Machine-learning estimates for materials that may not exist (not calculations):

tetragonal ZnGa3Cu2Si3Au (I4/mmm)
functional: ML-r2SCAN
minimum reflectance of the dip: 64 %

K3TlSnBi2S9 (P1)
functional: ML-r2SCAN
constant-volume specific heat (Cv, 298 K): 0.33 J g⁻¹ K⁻¹

monoclinic Ca4MgCd2CoF16 (Cc)
functional: ML-r2SCAN+U and HSE06
max. polar LO freq.: 531 cm-1

cubic Ta3MnBe16Fe3Ru (F-43m)
functional: ML-r2SCAN
density of states at the Fermi level: 0.31 per eV per atom

tetragonal Sc6InBi (P4/mmm)
functional: ML-r2SCAN
product of resistivity and electron mean free path along the least favourable axis: 28 ×10⁻¹⁶ Ω m²

rhombohedral Ba2PBr (R-3m)
functional: ML-r2SCAN+rVV10
second-order elastic constant C13: 23 GPa

KPrO2(10-14)/trigonal GeO2(10-11) heterointerface
functional: ML-r2SCAN+rVV10 with HSE06 band edges
remark: 4f levels left out
conduction-band edge of the film above that of the substrate: 1.9 eV

VCoAs (Pnma)
functional: ML-r2SCAN
longitudinal wave velocity: 6.3 km s⁻¹